# Learned estimates of DFT results for materials that may not exist

[ML-r²SCAN] Ca2Ag3Au intermetallic (Cm, #8), (11-1) surface plane: surface energy = 0.76 J/m^2